{"formula": "CrPuS₃", "sg": "#62", "case": "(101) surface plane", "xc": "ML-r2SCAN+rVV10", "surface formation energy [J/m²]": 1.00}